Surrogate-model predictions

Calculations on Mg on Si's site next to interstitial Be in HfSiO4 (I41/amd) with ML-predicted HSE06 yield a binding energy of the pair in charge state +1 of 1.7 eV. Calculations on the In_Zn-Mn_Zn pair in wurtzite ZnO with ML-estimated HSE06 yield a complex binding energy, In_Zn(+1) + Mn_Zn(0) → In_Zn–Mn_Zn(+1) of 0.1 eV. Calculations on an empty Ga lattice site with the Ge-on-Ga substitution as its nearest neighbour in CuAu-I ordered InGaAs2 (P-4m2) (an ordered alloy) with ML-estimated HSE06 yield a binding energy (positive if they attract) (Fermi level at mid-gap) of 0.61 eV. Calculations on an empty C lattice site immediately neighbouring one Sb atom in place of a host C atom in 4H-SiC (P63mc) with estimated HSE06 yield a binding energy when E_F lies at the valence band's top of 0.6 eV. With ML-predicted HSE06, we obtain for the Ba_Al-Y_Al pair in sapphire (Al2O3) a pair binding energy (Ba_Al(+1) + Y_Al(+1) → Ba_Al–Y_Al(+2)) of 0.48 eV. With ML-predicted HSE06, we obtain for the nearest-neighbour configuration of Cu at an interstitial site and the O monovacancy in α-quartz SiO2 a binding energy at E_F = the conduction band's bottom of 0.86 eV. With surrogate HSE06, we obtain for one Sn atom in place of a host Ge atom and substitutional S on the Ge site side by side in SiGe, ordered as zinc blende (the real alloy is random) a stabilization energy of the pair in S_Ge(0) + Sn_Ge(0) → S_Ge–Sn_Ge(0) of 0.19 eV. Calculations on the nearest-neighbour pair of an extra Ni atom between lattice sites and Zr occupying one Ca site in fluorite CaF2 with ML-HSE06 yield a binding energy, neutral complex from neutral partners of 0.81 eV. With ML-estimated HSE06, we obtain for a complex of the Cr interstitial and Si occupying one W site at nearest-neighbour separation in 2H-WSe2 a binding energy evaluated at mid-gap of 2.14 eV. Calculations on a Ta atom occupying an Al site beside a Hf atom occupying an Al site in wurtzite AlN (P63mc) with ML-HSE06 yield a pair binding energy at total charge -1 of 1.75 eV. Calculations on a nearest-neighbor pair of substitutional C on the O sublattice and Be at a Zr site in monoclinic ZrO2 (P21/c) with ML-estimated HSE06 yield a fixed-charge binding energy (q = -4) of -0.81 eV. With ML-HSE06, we obtain for the B_Mg-Sb_Mg pair in rock-salt MgO a charge-conserving binding energy for B_Mg(+1) + Sb_Mg(+1) → B_Mg–Sb_Mg(+2) of 0.81 eV. With ML-estimated HSE06, we obtain for a complex of substitutional P on the Zn sublattice and Sc on the Ga site in InGaZnO4 (P2/m) (an ordered alloy) a binding energy (positive if they attract) (P_Zn(+3) + Sc_Ga(0) → P_Zn–Sc_Ga(+3)) of 0.14 eV. Calculations on one Si atom in place of a host Al atom paired with Ga at a site normally held by La at nearest-neighbour distance in rhombohedral perovskite LaAlO3 with surrogate HSE06 yield a binding energy (positive if they attract) (Ga_La(+1) + Si_Al(+1) → Ga_La–Si_Al(+2)) of 0.04 eV. Calculations on a nearest-neighbor pair of a Ni interstitial and Sn on the Hf site in m-HfO2 with ML-HSE06 yield a pair binding energy (Sn_Hf(0) + Ni_i(+3) → Sn_Hf–Ni_i(+3)) of 0.14 eV. With surrogate HSE06, we obtain for substitutional molybdenum on the boron sublattice paired with an yttrium atom occupying a boron site in h-BN (P63/mmc) a binding energy of the pair in charge state 0 of 0.77 eV. With estimated HSE06, we obtain for substitutional C on the Si site immediately neighbouring the S_N substitutional defect in β-Si3N4 a charge-neutral pair binding energy of 3.33 eV. Calculations on the Ta_Sn-V_O pair in litharge-type SnO with ML-estimated HSE06 yield a pair binding energy for a Fermi level at the conduction band's bottom of 0.02 eV. Calculations on substitutional C on the Si site and a single Mn atom replacing Si side by side in c-Si with ML-HSE06 yield a binding energy (attraction positive) for C_Si(0) + Mn_Si(-1) → C_Si–Mn_Si(-1) of 0.66 eV. With estimated HSE06, we obtain for substitutional Cl on the As site and one Ti atom in place of a host Ga atom side by side in cubic GaAs an energy released by the reaction Cl_As(0) + Ti_Ga(0) → Cl_As–Ti_Ga(0) of 0.64 eV. With ML-HSE06, we obtain for a H_i interstitial beside an extra, interstitial fluorine atom in C (Fd-3m) a binding energy in the neutral charge state of 4.17 eV. Calculations on Sc replacing a Mo atom next to a F_i interstitial in bulk 2H-MoS2 with ML-estimated HSE06 yield a binding energy associated with Sc_Mo(-2) + F_i(-1) → Sc_Mo–F_i(-3) of -0.48 eV. With surrogate HSE06, we obtain for the nearest-neighbour pair of Li on the Ga sublattice and substitutional Cu on the Ga site in β-Ga2O3 (C2/m) a binding energy of the -2 complex of 0.41 eV. Calculations on zinc at an indium site next to interstitial chlorine in zinc-blende InP (F-43m) with surrogate HSE06 yield a binding energy (positive if they attract) (Zn_In(-1) + Cl_i(-1) → Zn_In–Cl_i(-2)) of -0.1 eV.